Estimated by a model fitted to DFT

When Lu replacing an Al atom next to a H interstitial in theta-Al2O3 is calculated with surrogate HSE06, the binding energy evaluated at the conduction band's bottom is 0.43 eV.
When beryllium in place of one zirconium atom paired with a hydrogen interstitial in monoclinic ZrO2 is calculated with ML-predicted HSE06, the binding energy (positive if they attract) (Be_Zr(0) + H_i(+1) → Be_Zr–H_i(+1)) is 0.97 eV.
When Sn occupying one Ce site and a single C interstitial side by side in fluorite CeO2 is calculated with ML-estimated HSE06, the binding energy associated with Sn_Ce(0) + C_i(+2) → Sn_Ce–C_i(+2) is 1.25 eV.
When one Fe atom in an interstitial position as a nearest neighbour of one Be atom in place of a host Hf atom in polar orthorhombic HfO2 (Pca21) is calculated with estimated HSE06, the binding energy of the pair in charge state -2 is 0.92 eV.
When a Ni atom at an interstitial site beside a C interstitial in diamond cubic Si is calculated with ML-estimated HSE06, the binding energy of the complex formed via C_i(0) + Ni_i(0) → C_i–Ni_i(0) is 0.88 eV.
When the Cl-on-O substitution next to an extra Cl atom between lattice sites in α-SnO (P4/nmm) is calculated with surrogate HSE06, the binding energy of the complex formed via Cl_O(+1) + Cl_i(-1) → Cl_O–Cl_i(0) is 0.49 eV.
When substitutional N on the Si site paired with the Ga_Si substitutional defect at nearest-neighbour distance in β-Si3N4 is calculated with estimated HSE06, the binding energy (positive if they attract) (Fermi level at the conduction band's bottom) is -1.97 eV.
We ran ML-HSE06 on one N atom in an interstitial position in the first coordination shell of In on the Si sublattice in 4H-SiC (P63mc) and found that its binding energy (positive if they attract) (between neutral defects) is 1.39 eV.